Task: estimate the ML-RPBE result for the (001) surface of MnFe3Po2Ru in Pbam.
Answer: H adsorption energy (RPBE) 0.0 eV

Q: What does ML-DFT (r2SCAN) give for a (131) slab of CaY2Se2S2 in P2/m?
A: The VBM depth below vacuum is 5.5 eV.

Task: estimate the ML-hybrid DFT (HSE06) result for Ba2MnTeO6 in C2/m.
Answer: high-frequency dielectric constant 3.9

Q: What does ML-r2SCAN with HSE06's shift give for amorphous AlSiBON (16 at.% Al, 14.8 at.% Si, 9.2 at.% B, 45.7 at.% O and 14.4 at.% N) (remark: a learned potential made the glass; this method failed a lab check)?
A: The predicted Tauc gap is 5.6 eV.